Estimated by a model fitted to DFT

According to ML-predicted DFT-HSE06, a nearest-neighbor Cu$_{i}$–Na$_{Hf}$ pair in monoclinic hafnium dioxide (space group P2$_1$/c) has a binding energy of the complex (Na$_{Hf}$′′ + Cu$_{i}^{••}$ → (Na$_{Hf}$-Cu$_{i}$)$^{×}$, positive = bound) of 2.37 eV. According to ML-DFT-HSE06, a nearest-neighbor N$_{O}$–I$_{O}$ pair in c-indium sesquioxide has a binding energy of the complex (I$_{O}^{•}$ + N$_{O}^{••}$ → (I$_{O}$-N$_{O}$)$^{•••}$, positive = bound) of -0.26 eV. At the ML-predicted DFT-HSE06 level, a nearest-neighbor Sc$_{C}$–Hf$_{C}$ pair in 4H-carborundum shows a binding energy of the complex (Fermi energy at mid-gap, positive = bound) of 1.02 eV. According to ML-DFT-HSE06, Na on Zn's site next to a vacancy of O in InGaZnO4 (space group P2/m) (an ordered alloy) has a binding energy of the complex (Na$_{Zn}$′ + V$_{O}^{••}$ → (Na$_{Zn}$-V$_{O}$)$^{•}$, positive = bound) of 0.87 eV. At the estimated DFT-HSE06 level, a nearest-neighbor C$_{i}$–Nb$_{Si}$ pair in beta-trisilicon tetranitride (space group P6$_3$/m) shows a binding energy of the complex (Fermi energy at the conduction band edge, positive = bound) of 0.47 eV. At the ML-DFT-HSE06 level, a nearest-neighbor V$_{Si}$–Li$_{Si}$ pair in sinoite (disilicon dinitride oxide) shows a binding energy of the complex (Li$_{Si}$′′′ + V$_{Si}$′′ → (Li$_{Si}$-V$_{Si}$)′′′′′, positive = bound) of -1.65 eV. At the estimated DFT-HSE06 level, a nearest-neighbor La$_{Zn}$–Ag$_{Zn}$ pair in wurtzite zinc(II) oxide (space group P6$_3$mc) shows a binding energy of the complex (neutral pair from neutral constituents, positive = bound) of 1.94 eV. According to ML-DFT-HSE06, a nearest-neighbor Be$_{i}$–Sc$_{Ti}$ pair in rutile titania (space group P4$_2$/mnm) has a binding energy of the complex (Sc$_{Ti}^{×}$ + Be$_{i}^{••}$ → (Sc$_{Ti}$-Be$_{i}$)$^{••}$, positive = bound) of 0.1 eV. At the ML-DFT-HSE06 level, Sn on Ge's site next to Zn on Ge's site in diamond-cubic Ge (space group Fd-3m) shows a binding energy of the complex (Sn$_{Ge}^{×}$ + Zn$_{Ge}$′′ → (Sn$_{Ge}$-Zn$_{Ge}$)′′, positive = bound) of -0.08 eV. According to ML-DFT-HSE06, a nearest-neighbor Zr$_{Mo}$–Y$_{Mo}$ pair in 2H-molybdenum(IV) sulfide has a binding energy of the complex (Y$_{Mo}$′ + Zr$_{Mo}$′′ → (Y$_{Mo}$-Zr$_{Mo}$)′′′, positive = bound) of -0.79 eV. According to ML-predicted DFT-HSE06, a nearest-neighbor Zn$_{Ga}$–Ge$_{Ga}$ pair in wurtzite gallium(III) nitride has a binding energy of the complex (neutral pair from neutral constituents, positive = bound) of 3.38 eV. At the surrogate DFT-HSE06 level, a nearest-neighbor Li$_{i}$–Zr$_{Ga}$ pair in monoclinic gallia shows a binding energy of the complex (Zr$_{Ga}^{•}$ + Li$_{i}^{•}$ → (Zr$_{Ga}$-Li$_{i}$)$^{••}$, positive = bound) of -0.39 eV. According to surrogate DFT-HSE06, a nearest-neighbor Li$_{i}$–Ag$_{Si}$ pair in diamond cubic elemental silicon (space group Fd$\bar{3}$m) has a binding energy of the complex (Ag$_{Si}$′′ + Li$_{i}^{•}$ → (Ag$_{Si}$-Li$_{i}$)′, positive = bound) of 1.2 eV. According to ML-predicted DFT-HSE06, a nearest-neighbor P$_{Si}$–Mg$_{Hf}$ pair in zircon-type hafnium orthosilicate has a binding energy of the complex (Mg$_{Hf}$′′ + P$_{Si}^{•}$ → (Mg$_{Hf}$-P$_{Si}$)′, positive = bound) of 0.94 eV. At the ML-estimated DFT-HSE06 level, a nearest-neighbor V$_{O}$–Si$_{Sn}$ pair in tetragonal rutile stannic oxide shows a binding energy of the complex (Si$_{Sn}^{×}$ + V$_{O}^{••}$ → (Si$_{Sn}$-V$_{O}$)$^{••}$, positive = bound) of 0.85 eV. At the ML-DFT-HSE06 level, a nearest-neighbor Cu$_{i}$–Ti$_{La}$ pair in A-lanthanum(III) oxide shows a binding energy of the complex (Ti$_{La}$′ + Cu$_{i}^{•}$ → (Ti$_{La}$-Cu$_{i}$)$^{×}$, positive = bound) of 0.9 eV.